## (331) cubic O7 Sc2 Te2 surface in Fd-3m
ML-r²SCAN+rVV10 results
surface energy σ: 0.51 J m-2

## cubic GaMo4Se8, vanadium-for-Mo substitution
ML-HSE06 hybrid DFT results
remark: further charges may be stable
(0/+1) charge transition level above the VBM: 0.10 eV